Estimates from a network trained on simulations for possibly hypothetical materials

Within ML-r2SCAN+rVV10 shifted to the HSE06 gap, HgCl (I4/mmm) is found to have a refractive index at 589 nm (across c) of 2.06.

Within ML-r2SCAN, ZnIn6Si2 (P4/mmm) is found to have an interband ε2 (1.5 eV) of 41.9.

Within ML-r2SCAN+rVV10, RbGaSO3Cl3F (#1) is found to have a volume of 21.4 Å³/atom.

ScPaBiOsO8 (P-1) was studied in ML-r2SCAN, where its magnetisation equals 0.000 T.

Within ML-r2SCAN+rVV10, Sc$_{3}$Se$_{4}$ (C2/m, No. 12) is found to have an isochoric specific heat at 298 K of 0.362 J/(g K).

La$_{5}$Ce$_{3}$Tl$_{10}$Rh$_{2}$Se$_{20}$ (Cc, No. 9) was studied in ML-r2SCAN+rVV10, where its hole mass (along c) equals 7.7 m_e.

Within ML-r2SCAN, monazite-type YPO$_{4}$ is found to have a birefringence of 0.051.

ZnPb$_{2}$F$_{6}$ (P4$_{2}$/mnm, No. 136) was studied in ML-r2SCAN+U shifted to the HSE06 gap, where its efficiency of an ideal solar cell 0.5 μm thick by direct absorption equals 0.0 %.

TlHoS2 (R-3m) (at 300 K) was studied in ML-r2SCAN+rVV10, where its median speed (heat carriers) equals 1.81 km/s.

C30H35Nd3S4 (P1) was studied in ML-r2SCAN+rVV10 shifted to the HSE06 gap, where its refractive index at 589 nm equals 1.97.

Within ML-r2SCAN+rVV10, BaSrCa$_{2}$Sb$_{2}$O (I4mm, No. 107) (absolute temperature 300 K) is found to have a tunnelling percent of conductivity of 2.5.

Within ML-r2SCAN, Al$_{2}$Pd$_{3}$Cu (P4/mmm, No. 123) is found to have an interband ε2 (1.5 eV) of 9.3.

Within ML-r2SCAN, Ba2CaRuSb3 (P-1) is found to have a permittivity at 633 nm (ε2) of 10.8.

TaNbCr$_{2}$Si$_{2}$ (Fmm2, No. 42) was studied in ML-r2SCAN, where its spin polarisation at Fermi level equals 4 %.

Within ML-r2SCAN, La$_{12}$Ni$_{5}$Bi (Immm, No. 71) is found to have a lowest plasma frequency of 1.71 eV.

Within ML-r2SCAN, MgTeO4 (Cmcm) is found to have a highest longitudinal phonon frequency at gamma of 871 cm-1.

Within ML-r2SCAN, Ca$_{2}$NF (R$\bar{3}$m, No. 166) is found to have a hole mass (along c) of 19.1 m_e.

LaYbP$_{3}$Ru$_{2}$ (I4/mmm, No. 139) was studied in ML-r2SCAN, where its magnetisation equals 0.021 T.

Within ML-r2SCAN+rVV10, YIrS (F$\bar{4}$3m, No. 216) is found to have a states at Fermi level of 0.075 per eV per atom.

Na$_{2}$PbSeS$_{2}$ (P2$_{1}$, No. 4) was studied in ML-r2SCAN with spin–orbit coupling, where its r2SCAN gap with the coupling equals 1.21 eV.

Sc$_{3}$RhOs (Cmcm, No. 63) was studied in ML-r2SCAN, where its Poisson ratio equals 0.299.

ordered KCl$_{0.25}$Br$_{0.75}$ (Cmmm, No. 65) was studied in ML-r2SCAN, where its r2SCAN gap without the coupling equals 5.23 eV.

HBr (Cmc2$_{1}$, No. 36) was studied in ML-r2SCAN+rVV10, where its estimated least direct gap equals 5.31 eV.

Within ML-r2SCAN, CuCo$_{2}$Se$_{4}$ (Fd$\bar{3}$m, No. 227) is found to have a density of 6.65 g/cm³.

CoSi$_{2}$ (111)/Ho (10$\bar{1}$0) was studied in ML-r2SCAN+rVV10, where its contact potential equals 1.78 eV.

Within ML-r2SCAN+rVV10, AsTeCl (P3m1, No. 156) is found to have a distance to the next valence band of 0.944 eV.

Pt$_{2}$AuPb$_{4}$ (R$\bar{3}$m, No. 166) was studied in ML-r2SCAN, where its reflectance (450 nm) equals 59.6 %.

H2 Mn1 O7 S2 (No. 15) was studied in ML-r2SCAN+U, where its vibrational free energy (100 K) equals 125.6 meV/atom.

Within ML-r2SCAN, SrGe$_{2}$Au$_{3}$ (P6/mmm, No. 191) is found to have an elastic constant (C11) of 105 GPa.

Within ML-HSE06, GaHfNbO$_{6}$ (P4$_{2}$nm, No. 102) is found to have a density of 7.16 g/cm³.

Ba3MgFeCuF13 (Pc) was studied in ML-r2SCAN+U and HSE06, where its largest harvesting figure equals 0.96 GPa.

Within ML-r2SCAN, RuPtGaBi (Pmmm, No. 47) is found to have an interband ε2 (0.75 eV) of 33.6.